Machine-learning estimates (not simulated directly).

Be4In2As3Br5 (Pmm2) was studied in ML-r2SCAN, without spin-orbit coupling, averaged at 300 K, where its mean hole mass equals 0.39 mₑ.
Within ML-r2SCAN+rVV10, Bi1 Cl6 K2 Tl1 (R3) is found to have a hole mass of 0.74 m_e.
Within ML-r2SCAN meta-GGA, Ba1 O5 Si1 Sn1 (C2/c) is found to have a hole mass of 3.17 m_e.
Within ML-r2SCAN meta-GGA, La5 Mo3 O18 Pu1 Ti1 (P312) is found to have a hole mass of 10.3 m_e.
Within ML-r2SCAN meta-GGA, B6 Cs5 N4 O9 Re1 (P2₁/c) is found to have a hole mass of 13.0 m_e.
MgZnSnSe4 (I-4) was studied in ML-r2SCAN+rVV10, where its hole mass equals 0.90 m_e.
H₁₁C₁₂Br₅N₅Cl (R3) was studied in ML-r2SCAN+rVV10, where its hole mass equals 7.8 m_e.
Within ML-r2SCAN meta-GGA, In1 O9 Sc3 Tl2 (Cm) is found to have a hole mass of 2.69 m_e.
Within ML-r2SCAN meta-GGA, Zn2OS (P41212) is found to have a hole mass of 1.30 m_e.
Ba1 Cl6 Na4 (Cmcm) was studied in ML-r2SCAN+rVV10, where its hole mass equals 3.15 m_e.
Ag7 Cl48 K2 Mn7 Tl8 U1 (P1) was studied in ML-r2SCAN+U+rVV10, where its hole mass equals 4.0 m_e.
Within ML-r2SCAN+rVV10, Br2 Cu2 Pb1 Se2 Te1 (P1) is found to have a hole mass of 1.45 m_e.
Ca2Mg2CuP3 (P63/mmc) was studied in ML-r2SCAN meta-GGA, where its hole mass equals 0.44 m_e.
Ag2 O4 S1 (Fddd) was studied in ML-r2SCAN+rVV10, where its hole mass equals 2.23 m_e.
Within ML-r2SCAN meta-GGA, F1 O1 Pb1 (C2/m) is found to have a hole mass of 2.20 m_e.
Within ML-r2SCAN+rVV10, Cl1 O2 Re1 Tl2 (Pmm2) is found to have a hole mass of 1.14 m_e.
Within ML-r2SCAN+rVV10, C10 Li20 N4 O4 S1 (P-1) is found to have a hole mass of 3.08 m_e.
Within ML-r2SCAN meta-GGA, At1 Cs2 Li1 O7 Te2 (P2₁2₁2) is found to have a hole mass of 4.3 m_e.
NaCeNd2S6 (Fdd2) was studied in ML-r2SCAN meta-GGA, where its hole mass equals 4.8 m_e.
Within ML-r2SCAN+rVV10, Ra2NI (Cm) is found to have a hole mass of 3.4 m_e.
Within ML-r2SCAN+rVV10, C₁₂H₁₄BiI₅N₂ (P2₁/c) is found to have a hole mass of 1.54 m_e.
Ba1 Na1 O6 Ta1 Ti1 (R3m) was studied in ML-r2SCAN meta-GGA, where its hole mass equals 2.27 m_e.
Ba4InSbO8 (I-43m) was studied in ML-r2SCAN+rVV10, where its hole mass equals 2.76 m_e.
Within ML-r2SCAN+rVV10, without spin-orbit coupling, averaged at 300 K, over all directions, In1 La1 O3 (Pna2₁) is found to have a mean hole mass of 2.41 mₑ.
Within ML-r2SCAN+rVV10, C24H10N2Na2O18Cu4 (C2/m) is found to have a hole mass of 10.9 m_e.
Within ML-r2SCAN+U, Ga4 Ni1 O8 Sr1 (R3m) is found to have a hole mass of 7.1 m_e.
Within ML-r2SCAN+rVV10, C₈H₁₆F₄O₂Te (P-1) is found to have a hole mass of 8.2 m_e.
Within ML-r2SCAN meta-GGA, Br4 Gd1 K1 (I4₁/a) is found to have a hole mass of 3.4 m_e.
Ag1 O4 W1 Zn1 (Imma) was studied in ML-r2SCAN+U, where its hole mass equals 3.3 m_e.
K1 O12 Te2 V3 (P6₃) was studied in ML-r2SCAN meta-GGA, where its hole mass equals 5.0 m_e.
H1 N2 Ni3 O8 P1 Ra2 (P2) was studied in ML-r2SCAN meta-GGA, where its hole mass equals 6.1 m_e.
Within ML-r2SCAN+U, Cr4 Mo2 O15 Te1 (Pmmm) is found to have a hole mass of 3.18 m_e.